Estimated by a model fitted to DFT

Calculations on a film of orthorhombic IrSi(101) on rhombohedral CaGa2As2(10-14) with surrogate r2SCAN+rVV10 (remark: this method failed a lab check: work of separation) yield a work of separation of 1.5 J m⁻².
Calculations on a film of face-centered cubic Pd(110) on tetragonal Bi2O2Te(101) with surrogate r2SCAN+rVV10 (remark: this method failed a lab check: work of separation) yield a work of separation of 1.9 J m⁻².
With surrogate r2SCAN+rVV10, we obtain for a film of CaCu5-type YCo5(10-10) on ε-Ni3N(10-11) a work of separation of 4.1 J m⁻².
With surrogate r2SCAN+rVV10, we obtain for a film of monoclinic MoTe2(001) on α-GaF3(11-20) (remark: this method failed a lab check: work of separation) a work of separation of 0.2 J m⁻².
Calculations on a film of tetragonal SrGa4(112) on orthorhombic RuSb2(010) with surrogate r2SCAN+rVV10 (remark: this method failed a lab check: work of separation) yield a work of separation of 1.5 J m⁻².
With surrogate r2SCAN+rVV10, we obtain for N-terminated antiperovskite-structured Ti3AlN(111) covered by Ir(001) (remark: this method has passed no lab check, and failed one on pairs that react) a work of separation of 5.1 J m⁻².
With surrogate r2SCAN+rVV10, we obtain for P-3m1 SiTe2(0001) on Fd-3m TiW(100) [bcc (100)] a work of separation of 3.1 J m⁻².
Calculations on a film of rhombohedral RbLaSe2(11-20) on cubic InSb(110) with surrogate r2SCAN+rVV10 yield a work of separation of 0.8 J m⁻².
With surrogate r2SCAN+rVV10, we obtain for a film of full-Heusler Co2FeAl(110) on cubic SrPd2(110) a work of separation of 2.9 J m⁻².
Calculations on a film of cubic CoSi(100) on tetragonal MoB(001) with surrogate r2SCAN+rVV10 yield a work of separation of 4 J m⁻².
Calculations on a film of tetragonal FePt(001) on tetragonal LaCuOS(102) with surrogate r2SCAN+rVV10 (remark: this method failed a lab check: work of separation) yield a work of separation of 2.1 J m⁻².
With surrogate r2SCAN+rVV10, we obtain for Cu3Au(111) on TiC(001) (rock salt structure) (remark: this method has passed no lab check, and failed one on pairs that react) a work of separation of 2.1 J m⁻².
Calculations on a film of tetragonal Ni2B(110) on orthorhombic Ag2O3(110) with surrogate r2SCAN+rVV10 (remark: this method failed a lab check: work of separation) yield a work of separation of 4.2 J m⁻².
Calculations on a film of A15 W(100) on cubic Si(110) with surrogate r2SCAN+rVV10 (remark: this method failed a lab check: work of separation) yield a work of separation of 4.3 J m⁻².
With surrogate r2SCAN+rVV10, we obtain for a film of hexagonal AlB2(10-11) on rhombohedral CaGa2As2(11-20) (remark: this method failed a lab check: work of separation) a work of separation of 1.2 J m⁻².
Calculations on a film of cubic FeRh(100) on monoclinic Ba2TiO4(010) with surrogate r2SCAN+rVV10 (remark: this method failed a lab check: work of separation) yield a work of separation of 0.8 J m⁻².
Calculations on a film of B1 NdTe(100) on rhombohedral CuInO2(01-12) with surrogate r2SCAN+rVV10 (remark: this method failed a lab check: work of separation) yield a work of separation of 1.5 J m⁻².
With surrogate r2SCAN+rVV10, we obtain for a film of defect chalcopyrite ZnAl2Se4(001) on cubic Si(100) a work of separation of 0.9 J m⁻².
With surrogate r2SCAN+rVV10, we obtain for a film of rhombohedral Ni3S2(21-31) on body-centered cubic Nb(111) a work of separation of 3.6 J m⁻².
Calculations on a film of cubic TiW(111) [bcc (111)] on cubic LuRh2(111) with surrogate r2SCAN+rVV10 yield a work of separation of 5.4 J m⁻².
With surrogate r2SCAN+rVV10, we obtain for a film of W5Si3-type V5Si3(110) on cubic TlBr(110) (remark: this method failed a lab check: work of separation) a work of separation of 1.4 J m⁻².
With surrogate r2SCAN+rVV10, we obtain for a film of scheelite-type CaZnF4(112) on trigonal Er2O2Se(0001) a work of separation of 1.4 J m⁻².
Calculations on a film of cubic PdCu3(111) on rhombohedral Fe2O3(0001) with surrogate r2SCAN+rVV10 (remark: this method failed a lab check: work of separation) yield a work of separation of 1.8 J m⁻².
Calculations on a film of CsCl-type TbMg(111) on palmierite-type Ba3P2O8(0001) with surrogate r2SCAN+rVV10 (remark: this method failed a lab check: work of separation) yield a work of separation of 1.2 J m⁻².